ML-r2SCAN predicts that the (112) surface of KSrI2F (space group P4/nmm) has an ionization potential (IP) of 5.7 eV.